Estimates for ideal, clean interfaces

LaNbO<sub>4</sub>(110) (C2/c)/La<sub>2</sub>O<sub>3</sub>(0001) (P-3m1) interface / ML-predicted r²SCAN+rVV10 / ideal work of separation 1.14 J/m2
YSi(010) (Cmcm)/ZrS<sub>2</sub>(0001) (P-3m1) interface / ML-predicted r²SCAN+rVV10 (remark: this method failed a lab check: work of separation) / ideal work of separation 1.68 J/m2
YB<sub>12</sub>(111) (Fm-3m)/Co(111) (Fm-3m) interface / ML-predicted r²SCAN+rVV10 / ideal work of separation 5.53 J/m2
BaGeF<sub>6</sub>(01-12) (R-3m)/TiO<sub>2</sub>(100) (P4<sub>2</sub>/mnm) interface / ML-predicted r²SCAN+rVV10 / ideal work of separation 0.65 J/m2
La(111) (Fm-3m)/LiO(10-12) (P6<sub>3</sub>/mmc) interface / ML-predicted r²SCAN+rVV10 (remark: this method failed a lab check: work of separation) / ideal work of separation 7.99 J/m2
YNi<sub>2</sub>(100) (Fd-3m)/Nb<sub>3</sub>Al<sub>2</sub>C(100) (P4<sub>1</sub>32) interface / ML-predicted r²SCAN+rVV10 / ideal work of separation 3.82 J/m2
Sr(001) in contact with TiO2-terminated cubic perovskite-structured BaTiO<sub>3</sub>(001) / ML-predicted r²SCAN+rVV10 (remark: this method failed a lab check: a work of adhesion's change between two substrates) / ideal work of separation 2.19 J/m2
Sb<sub>2</sub>TeSe<sub>2</sub>(0001) (R3m)/ZrGeO<sub>4</sub>(112) (I4<sub>1</sub>/a) interface / ML-predicted r²SCAN+rVV10 / ideal work of separation 0.4 J/m2
Pnma Ca2Si(100) on Pnma BaCl2(100) / ML-predicted r²SCAN+rVV10 / ideal work of separation 0.61 J/m2
PdHg(101) (P4/mmm)/Ag<sub>2</sub>ZnSiS<sub>4</sub>(010) (Pc) interface / ML-predicted r²SCAN+rVV10 (remark: this method failed a lab check: work of separation) / ideal work of separation 0.82 J/m2
P6/mmm NbAu2(10-10) on P-62m SrP(10-10) / ML-predicted r²SCAN+rVV10 (remark: this method failed a lab check: work of separation) / ideal work of separation 2.44 J/m2
Hf<sub>3</sub>AlN(001) (Cmcm)/Nd<sub>2</sub>O<sub>3</sub>(0001) (P-3m1) interface / ML-predicted r²SCAN+rVV10 (remark: this method failed a lab check: work of separation) / ideal work of separation 1.88 J/m2
P213 CoSi(110) on P42/mnm RuO2(100) / ML-predicted r²SCAN+rVV10 / ideal work of separation 3.47 J/m2
Fddd TiGe2(001) on Pnma ScAlO3(110) / ML-predicted r²SCAN+rVV10 (remark: this method failed a lab check: work of separation) / ideal work of separation 1.66 J/m2
P-31m BaSb2O6(11-20) on R-3m Ge4As2Te7(0001) / ML-predicted r²SCAN+rVV10 / ideal work of separation 0.33 J/m2
Fm-3m Ag(110) on P63/mcm Zr5Al3C(0001) / ML-predicted r²SCAN+rVV10 / ideal work of separation 2.61 J/m2